Machine-learning estimates, not calculations

Q: What does ML-predicted HSE06 give for the (Cu(Ga) + Mn(Ga)) complex in zinc-blende GaSb?
A: The E_bind for Cu(Ga)^- + Mn(Ga)^- ⇌ (Cu(Ga)-Mn(Ga))^2- (positive if bound) is 0.03 eV.

Task: estimate the ML-estimated HSE06 result for the (Re(Hf) + Sb(Hf)) complex in zircon-type HfSiO4.
Answer: E_bind for E_F = E_v + E_g/2 (positive if bound) -0.35 eV

Q: What does surrogate HSE06 give for the (Y(Hf) + Cr(i)) complex in monoclinic HfO2?
A: The E_bind for E_F = E_v + E_g/2 (positive if bound) is 0.64 eV.

Q: What does estimated HSE06 give for the (Be(Si) + Bi(C)) complex in 4H-SiC?
A: The E_bind for Be(Si)^0 + Bi(C)^+ ⇌ (Be(Si)-Bi(C))^+ (positive if bound) is 3.13 eV.

Task: estimate the surrogate HSE06 result for the (Fe(i) + Na(i)) complex in alpha-Al2O3 (R-3c).
Answer: E_bind for n-type limit, E_F = E_c (positive if bound) 0.93 eV

Q: What does ML-HSE06 give for the (Cl(Te) + S(Te)) complex in zinc-blende CdTe?
A: The E_bind for Cl(Te)^+ + S(Te)^0 ⇌ (Cl(Te)-S(Te))^+ (positive if bound) is 0.1 eV.

Q: What does ML-predicted HSE06 give for the (Si(B) + Cr(i)) complex in cubic BAs?
A: The E_bind for Si(B)^+ + Cr(i)^+ ⇌ (Si(B)-Cr(i))^2+ (positive if bound) is -0.47 eV.

Q: What does ML-predicted HSE06 give for Nb on Ge's site next to Sn on Ge's site in zinc-blende SiGe (F-43m) (an ordered alloy)?
A: The E_bind for Nb(Ge)^+ + Sn(Ge)^0 ⇌ (Nb(Ge)-Sn(Ge))^+ (positive if bound) is 0.07 eV.

Q: What does ML-HSE06 give for the (Fe(In) + P(In)) complex in zinc-blende InP?
A: The E_bind for Fe(In)^- + P(In)^2+ ⇌ (Fe(In)-P(In))^+ (positive if bound) is 0.66 eV.

Q: What does surrogate HSE06 give for the (Si(In) + Cl(i)) complex in cubic In2O3?
A: The E_bind for n-type limit, E_F = E_c (positive if bound) is 0.3 eV.

Q: What does ML-predicted HSE06 give for the (B(Al) + Mo(La)) complex in rhombohedral LaAlO3 (R-3c)?
A: The E_bind for n-type limit, E_F = E_c (positive if bound) is 0.35 eV.

Q: What does ML-estimated HSE06 give for the (In(Y) + Fe(i)) complex in bixbyite Y2O3?
A: The E_bind for In(Y)^0 + Fe(i)^3+ ⇌ (In(Y)-Fe(i))^3+ (positive if bound) is 0.42 eV.

Q: What does ML-predicted HSE06 give for the (P(O) + Sc(Hf)) complex in HfZrO4 (Pc) (atomically ordered alloy)?
A: The E_bind for Fermi level at the host's own trapped hole's level (positive if bound) is 1.43 eV.

Task: estimate the ML-predicted HSE06 result for the (Cl(S) + Si(S)) complex in 2H-MoS2 (P63/mmc).
Answer: E_bind for E_F = E_v + E_g/2 (positive if bound) 0.57 eV

Task: estimate the ML-estimated HSE06 result for the (As(Ga) + Li(Ga)) complex in beta-Ga2O3.
Answer: E_bind for As(Ga)^2+ + Li(Ga)^2- ⇌ (As(Ga)-Li(Ga))^0 (positive if bound) 1.97 eV

Q: What does ML-HSE06 give for the (N(O) + H(i)) complex in wurtzite BeO?
A: The E_bind for neutral pair from neutral constituents (positive if bound) is 6.54 eV.

Q: What does estimated HSE06 give for the (Li(In) + Mn(Ga)) complex in CuAu-type InGaAs2 (atomically ordered alloy)?
A: The E_bind for Li(In)^0 + Mn(Ga)^0 ⇌ (Li(In)-Mn(Ga))^0 (positive if bound) is 0.26 eV.

Q: What does ML-predicted HSE06 give for the (C(Cu) + Zr(Cu)) complex in Cu2O (Pn-3m)?
A: The E_bind for neutral pair from neutral constituents (positive if bound) is 1.34 eV.

Q: What does surrogate HSE06 give for Ge on Si's site next to Li on Si's site in α-quartz SiO2 (P3221)?
A: The E_bind for Ge(Si)^0 + Li(Si)^- ⇌ (Ge(Si)-Li(Si))^- (positive if bound) is 0.49 eV.

Q: What does estimated HSE06 give for the (Na(Si) + P(Si)) complex in sinoite (Si2N2O)?
A: The E_bind for Na(Si)^0 + P(Si)^+ ⇌ (Na(Si)-P(Si))^+ (positive if bound) is 1.03 eV.

Task: estimate the ML-HSE06 result for the (Br(O) + Va(Sn)) complex in tetragonal SnO.
Answer: E_bind for neutral pair from neutral constituents (positive if bound) 2.27 eV

Task: estimate the ML-predicted HSE06 result for the (C(Zr) + W(Zr)) complex in baddeleyite (ZrO2).
Answer: E_bind for neutral pair from neutral constituents (positive if bound) 0.53 eV

Task: estimate the ML-estimated HSE06 result for Ga on Si's site next to Zr on Si's site in beta-Si3N4 (P63/m).
Answer: E_bind for Ga(Si)^0 + Zr(Si)^0 ⇌ (Ga(Si)-Zr(Si))^0 (positive if bound) 0.08 eV

Q: What does surrogate HSE06 give for the (Nb(Ge) + Sr(Ge)) complex in quartz-type GeO2?
A: The E_bind for neutral pair from neutral constituents (positive if bound) is 3.79 eV.